ML-HSE06 hybrid DFT gives Ca on Ag's site in AgCa2InTe4 in I-42m (remark: further charges may be stable) a (+/0) CTL above the VBM of 2.14 eV. ML-r2SCAN meta-GGA gives BaHfAs$_2$ in R$\bar{3}$m, #166 a compression modulus of 70 GPa. ML-r2SCAN meta-GGA gives a dilute Co impurity in Pd in Fm$\bar{3}$m, #225 a ΔH$_{sol}$ (elemental solute reference) of -0.13 eV. ML-r2SCAN meta-GGA gives SrB$_2$O$_4$ in Pccn, #56 a static dielectric constant ε$_0$ of 6.7.